Provenance: each value below was estimated by a machine-learned model emulating the named method, and none was calculated or measured. Some random noise has been added.

Evaluating the interfacial segregation energy for one Al atom in an interstitial position at the interface that SiGe(001) forms with Ta5Si3 (remark: an idealized interface) with surrogate r2SCAN gives -3.14 eV.
According to surrogate r2SCAN, the minimum segregation energy (interface minus semiconductor interior, at the most favourable site) for As on a host lattice site at the interface of Na on Ge(111) (remark: an idealized interface) equals -1.39 eV.
This section concerns an interstitial Ti atom at the interface that Si(001) forms with Sc5Sn3 (relaxed from COD 8104090) (remark: an idealized interface), whose interfacial dopant segregation energy in surrogate r2SCAN is about -1.6 eV.
Using surrogate r2SCAN, we find that the segregation energy (energy change on moving the dopant from inside the semiconductor to its most stable interface site) for an interface between amorphous Y0.8Ta0.2O1.7 and SiGe3(001) containing an extra B atom between lattice sites (remark: an idealized interface; a learned potential made the glass) is about -2.60 eV.
Density functional theory with surrogate r2SCAN puts the bulk-to-interface transfer energy (dopant energy at the best interface site minus that in the semiconductor) for a substitutional Be atom in the interfacial region of CoSi2 (fluorite type)/Si(110) (remark: an idealized interface) at -2.0 eV.
Modelling a substitutional In atom in the interfacial region of amorphous La2O3/Si(001) (remark: an idealized interface; a learned potential made the glass) with surrogate r2SCAN, one finds that the segregation energy (negative when the best interface site is more stable than a site inside the semiconductor) is about -0.1 eV.
For one C atom in an interstitial position at the interface between amorphous TaYO4 and Si(001) (remark: an idealized interface; a learned potential made the glass), the interface segregation energy (referenced to the dopant inside the semiconductor, negative if the best interface site attracts it) at the surrogate r2SCAN level of theory is -1.1 eV.
Our surrogate r2SCAN estimate of the segregation energy (energy change on moving the dopant from inside the semiconductor to its most stable interface site) for an interstitial Mo atom at the SiGe(001) face beneath a layer of amorphous Hf0.7Al0.3O1.59N0.18 (remark: an idealized interface; a learned potential made the glass) is 0.0 eV.
Question: For one N atom in an interstitial position at the boundary between Si(001) and a film of Er (remark: an idealized interface), what is the interface segregation energy in surrogate r2SCAN? Answer: -3.90 eV.
With surrogate r2SCAN, the segregation energy (dopant energy at the best interface site minus that inside the semiconductor) for the Mo_i defect at the plane of contact between amorphous Dy2O3 and SiGe(001) (remark: an idealized interface; a learned potential made the glass) is about -0.5 eV.
For reference, the surrogate r2SCAN segregation energy (best interface site versus semiconductor bulk, negative values favour pile-up) for one vanadium atom in an interstitial position at the junction of Mo3Si and Si(111) (remark: an idealized interface) is -2.30 eV.
Going by surrogate r2SCAN, the segregation energy per dopant atom for a substitutional Sb atom at the Lu3Si5/Si(111) interface (remark: an idealized interface) should be -0.80 eV.
System: the Zr3Si2/Ge(111) heterointerface hosting an interstitial Fe atom (remark: an idealized interface); functional: surrogate r2SCAN; dopant segregation energy (positive if the dopant prefers the semiconductor interior to every interface site): -2.76 eV.
System: C occupying one Si site at the interface of SiGe(110) with an overlayer of Sb (remark: an idealized interface); functional: surrogate r2SCAN; best-site segregation energy (interface minus semiconductor interior): about -0.3 eV.
Turning to an interface between amorphous Al2O3 and Si3Ge(001) containing an interstitial N atom (remark: an idealized interface; a learned potential made the glass), the surrogate r2SCAN interface segregation energy amounts to -2.8 eV.
Note on the Ni interstitial at the Si(111) face beneath a layer of Zr2Si (remark: an idealized interface): bulk-to-interface transfer energy (dopant energy at the best interface site minus that in the semiconductor) with surrogate r2SCAN is -1.66 eV.
